Estimated by a model fitted to DFT

When YAlO3 (001) with an Ir (001) overlayer is calculated with estimated r²SCAN+rVV10 (remark: this method failed a lab check: a work of adhesion's change between two substrates), the work of separation is 1.91 J/m2.